Surrogate-model predictions for possibly hypothetical materials

ML-r2SCAN gives Rb₃MgAg₇As₅O₁₉ (space group Cmcm) (remark: without LO-TO splitting) a highest phonon wavenumber at q = 0 (without LO–TO splitting) of 874 cm⁻¹.
ML-r2SCAN+rVV10 gives Sr₂MgBiAs (space group Cmc2₁) (remark: without LO-TO splitting) a highest phonon wavenumber at q = 0 (without LO–TO splitting) of 255 cm⁻¹.
ML-r2SCAN+rVV10 predicts that SbO(AsO₄) (space group C2/c) (remark: without LO-TO splitting) has a highest phonon wavenumber at q = 0 (without LO–TO splitting) of 962 cm⁻¹.
ML-r2SCAN gives Ta₂Cr₃W₂C₅ (space group I4/mmm) (remark: without LO-TO splitting) a highest phonon wavenumber at q = 0 (without LO–TO splitting) of 771 cm⁻¹.
ML-r2SCAN predicts that Ti₄GeC₂Bi (space group P6̄m2) (remark: without LO-TO splitting) has a highest phonon wavenumber at q = 0 (without LO–TO splitting) of 583 cm⁻¹.
ML-r2SCAN predicts that SnNb₂O₆ (space group P3) (remark: without LO-TO splitting) has a highest phonon wavenumber at q = 0 (without LO–TO splitting) of 874 cm⁻¹.
ML-r2SCAN gives BaSrAl₄Ga₄ (space group Pmm2) (remark: without LO-TO splitting) a highest phonon wavenumber at q = 0 (without LO–TO splitting) of 318 cm⁻¹.
ML-r2SCAN predicts that Ge₁₀PtSe₁₅F₁₂ (space group Pba2) (remark: without LO-TO splitting) has a highest phonon wavenumber at q = 0 (without LO–TO splitting) of 600 cm⁻¹.
ML-r2SCAN+U gives Sr3Rh2O8 (space group P1) (remark: without LO-TO splitting) a highest phonon wavenumber at q = 0 (without LO–TO splitting) of 716 cm⁻¹.
ML-HSE06 gives Cu₂MgGeO₄ (space group Pc) (remark: without LO-TO splitting) a highest phonon wavenumber at q = 0 (without LO–TO splitting) of 785 cm⁻¹.
ML-r2SCAN predicts that K₂Ba(CO₃)₂ (space group I4mm) (remark: without LO-TO splitting) has a highest phonon wavenumber at q = 0 (without LO–TO splitting) of 1446 cm⁻¹.
ML-r2SCAN predicts that ScGeS₃ (space group P2₁/c) (remark: without LO-TO splitting) has a highest phonon wavenumber at q = 0 (without LO–TO splitting) of 426 cm⁻¹.
ML-r2SCAN gives Mg₄As₆P₄SeN₈ (space group I4̄3m) (remark: without LO-TO splitting) a highest phonon wavenumber at q = 0 (without LO–TO splitting) of 934 cm⁻¹.
ML-r2SCAN+rVV10 predicts that C12H11IN2O (space group P-1) (remark: without LO-TO splitting) has a highest phonon wavenumber at q = 0 (without LO–TO splitting) of 3231 cm⁻¹.
ML-r2SCAN gives Ba₆Zr₃Tc₄N₂O₁₉ (space group P1̄) (remark: without LO-TO splitting) a highest phonon wavenumber at q = 0 (without LO–TO splitting) of 861 cm⁻¹.
ML-HSE06 predicts that Sc₂TcO₅ (space group I4/m) (remark: without LO-TO splitting) has a highest phonon wavenumber at q = 0 (without LO–TO splitting) of 782 cm⁻¹.
ML-r2SCAN predicts that Pr2MgPtO6 (space group R-3) (remark: without LO-TO splitting) has a highest phonon wavenumber at q = 0 (without LO–TO splitting) of 693 cm⁻¹.
ML-r2SCAN+rVV10 predicts that Sc₇Ga₂Bi₇Se₂₁S₃ (space group C2/c) (remark: without LO-TO splitting) has a highest phonon wavenumber at q = 0 (without LO–TO splitting) of 333 cm⁻¹.
ML-r2SCAN+U predicts that CrN₄O₁₂ (space group P1̄) (remark: without LO-TO splitting) has a highest phonon wavenumber at q = 0 (without LO–TO splitting) of 1664 cm⁻¹.
ML-r2SCAN predicts that InSn₃ (space group P6/mmm) (remark: without LO-TO splitting) has a highest phonon wavenumber at q = 0 (without LO–TO splitting) of 135 cm⁻¹.
ML-r2SCAN+U gives ZnCoP₂O₇ (space group P2₁/c) (remark: without LO-TO splitting) a highest phonon wavenumber at q = 0 (without LO–TO splitting) of 1202 cm⁻¹.
ML-r2SCAN predicts that RbP₄N₇ (space group Pnma) (remark: without LO-TO splitting) has a highest phonon wavenumber at q = 0 (without LO–TO splitting) of 1368 cm⁻¹.
ML-r2SCAN+U+rVV10 predicts that Rb2CoF4 (space group I4/mmm) (remark: without LO-TO splitting) has a highest phonon wavenumber at q = 0 (without LO–TO splitting) of 400 cm⁻¹.
ML-r2SCAN gives NaUB₅PbSeO₁₅ (space group P1̄) (remark: without LO-TO splitting) a highest phonon wavenumber at q = 0 (without LO–TO splitting) of 1428 cm⁻¹.